Estimated by a model fitted to DFT

Crystal; Theory; Remark; Work of interfacial separation [J/m²]
Fm-3m Co(100) on Fm-3m LiF(100); surrogate r²SCAN+rVV10; this method failed a lab check: work of separation; 0.25
P42/mnm TaO2(110) on Fm-3m Rh2P(111); surrogate r²SCAN+rVV10; -; 1.64
Ra(110) on a LaH2(111) substrate; surrogate r²SCAN+rVV10; -; 0.69
PtGe2(010) on a bcc W(110) substrate; surrogate r²SCAN+rVV10; -; 3.58